Surrogate-model predictions

Within ML-estimated HSE06, one Cl atom in place of a host Si atom as a nearest neighbour of Sn at a site normally held by Si in diamond cubic Si (remark: shallow levels aren't counted) is found to have a CBM-referenced depth of ε(+3/+2) of 0.9 eV.
The K_Al-O_i complex in α-Al2O3 [R-3c] was studied in surrogate HSE06 (remark: shallow levels aren't counted), where its ε(0/-1) measured down from the conduction band edge equals 6.24 eV.
Within estimated HSE06, the nearest-neighbour configuration of Mn substituting for Al and a single Si atom replacing N in wurtzite AlN (remark: shallow levels aren't counted) is found to have a +2/+1 transition level relative to the CBM (downward) of 4.21 eV.
Within estimated HSE06, substitutional Te on the O site with one Cd atom in place of a host Si atom as its nearest neighbour in α-quartz SiO2 (remark: shallow levels aren't counted) is found to have a depth of the -1/-2 level below the CBM of 2.89 eV.
Se on S's site next to Sr on Mo's site in bulk 2H-MoS2 was studied in ML-estimated HSE06 (remark: shallow levels aren't counted), where its depth of the 0/-1 level below the CBM equals 1 eV.
Within ML-HSE06, the C_Mg-Zr_Mg pair in rock-salt MgO (remark: shallow levels aren't counted) is found to have a distance of the -1/-2 level below the conduction band of 1.09 eV.
Substitutional Mo on the Sc site paired with the S-on-O substitution at nearest-neighbour distance in cubic Sc2O3 [Ia-3] was studied in ML-predicted HSE06 (remark: shallow levels aren't counted), where its charge transition level (+3/+2) below the conduction band minimum equals 3.9 eV.
Interstitial Fe paired with the Si-on-O substitution at nearest-neighbour distance in monoclinic HfO2 was studied in surrogate HSE06 (remark: shallow levels aren't counted), where its transition level below conduction band (+4/+2) equals 3.35 eV.
K at a site normally held by Si directly beside Si at a site normally held by N in beta-Si3N4 was studied in ML-estimated HSE06 (remark: shallow levels aren't counted), where its transition level below conduction band (+3/+2) equals 4.9 eV.
Within ML-HSE06, a vacancy of O next to interstitial Be in β-Ga2O3 (remark: shallow levels aren't counted) is found to have a depth of the +2/0 level below the CBM of 0.2 eV.
The C_O-V_O pair in anatase TiO2 was studied in ML-estimated HSE06 (remark: shallow levels aren't counted), where its transition level below conduction band (+3/0) equals 0.56 eV.
Within surrogate HSE06, the As_Zr-B_Zr pair in monoclinic ZrO2 (remark: shallow levels aren't counted) is found to have a charge transition level (+3/+2) below the conduction band minimum of 4.91 eV.
Within ML-HSE06, one Zn atom in place of a host Sn atom immediately neighbouring the S_O substitutional defect in rutile SnO2 [P42/mnm] (remark: shallow levels aren't counted) is found to have an energy of the +6/+5 transition below the conduction band bottom of 2.41 eV.
Within ML-estimated HSE06, a complex of the C_O substitutional defect and Sr on the Ti sublattice at nearest-neighbour separation in tetragonal SrTiO3 (remark: shallow levels aren't counted) is found to have a distance of the 0/-1 level below the conduction band of 0.64 eV.
Be on In's site next to interstitial F in bixbyite In2O3 was studied in surrogate HSE06 (remark: shallow levels aren't counted), where its depth of the 0/-1 level below the CBM equals 1.23 eV.
P on O's site next to Zr on Y's site in cubic Y2O3 [Ia-3] was studied in surrogate HSE06 (remark: shallow levels aren't counted), where its +2/+1 transition level relative to the CBM (downward) equals 3.29 eV.
Within ML-HSE06, Y in place of one Ca atom next to a Zr atom occupying a Ca site in fluorite CaF2 (remark: shallow levels aren't counted) is found to have an energy of the 0/-1 transition below the conduction band bottom of 0.66 eV.
Vanadium replacing carbon neighboring aluminum replacing silicon in 4H-carborundum [P63mc, no. 186] was studied in surrogate HSE06 (remark: shallow levels aren't counted), where its (+1/0) level's depth below the conduction band minimum equals 2.17 eV.
The Sc_Be substitutional defect in the first coordination shell of Y occupying one Be site in bromellite (BeO) was studied in ML-HSE06 (remark: shallow levels aren't counted), where its ε(-1/-2) measured down from the conduction band edge equals 1.08 eV.
Within estimated HSE06, the 1NN complex of the C_La substitutional defect with C substituting for La in hexagonal La2O3 (remark: shallow levels aren't counted) is found to have a transition level below conduction band (-6/-8) of 0.28 eV.
The 1NN complex of Cu occupying one In site with C occupying one P site in zinc-blende InP [F-43m] was studied in surrogate HSE06 (remark: shallow levels aren't counted), where its transition level below conduction band (0/-1) equals 1.11 eV.
A complex of the Cl_i defect and In occupying one Ga site at nearest-neighbour separation in wurtzite GaN [P63mc] was studied in surrogate HSE06 (remark: shallow levels aren't counted), where its distance of the +1/0 level below the conduction band equals 0.9 eV.
The P_Zr-Sc_Hf pair in HfZrO4 [Pc] (an ordered alloy) was studied in ML-HSE06 (remark: shallow levels aren't counted), where its -2/-4 transition level relative to the CBM (downward) equals 0.5 eV.
W on the Ga site beside Nb replacing an In atom in CuAu-type InGaAs2 (an ordered alloy) was studied in ML-estimated HSE06 (remark: shallow levels aren't counted), where its transition level below conduction band (+2/+1) equals 0.43 eV.
Ca on Ge's site next to Ta on Ge's site in rutile GeO2 [P42/mnm] was studied in ML-HSE06 (remark: shallow levels aren't counted), where its ε(+1/0) measured down from the conduction band edge equals 3.12 eV.
The nearest-neighbour configuration of the V_W defect and Hf occupying one W site in bulk 2H-WS2 was studied in surrogate HSE06 (remark: shallow levels aren't counted), where its transition level below conduction band (-1/-2) equals 0.86 eV.
A nearest-neighbor pair of silicon at a tellurium site and a C_Te substitution in zinc-blende CdTe [F-43m] was studied in estimated HSE06 (remark: shallow levels aren't counted), where its 0/-2 level below the conduction band minimum equals 0.73 eV.
Within ML-estimated HSE06, a single P atom replacing C and Te occupying one C site on neighbouring sites in diamond (C) (remark: shallow levels aren't counted) is found to have a E_C − ε(0/-1) of 0.94 eV.